Properties predicted by machine learning for real and hypothetical materials (not simulated directly).

orthorhombic Cu3NbTe2I2 [Cmm2] by ML-r²SCAN+rVV10 => CBM effective mass 1.20 m_0